Machine-learning estimates, not calculations

Within ML-predicted HSE, nitrogen at the oxygen position neighboring sulfur at the oxygen position in rock-salt MgO (remark: shallow levels aren't counted) is found to have a trap level Et − Ev (1+/0) of 1.75 eV.
Within ML-HSE, chlorine at the silicon position neighboring a potassium interstitial defect in 4H-SiC (space group P6₃mc) (remark: shallow levels aren't counted) is found to have a trap level Et − Ev (0/1−) of 2.49 eV.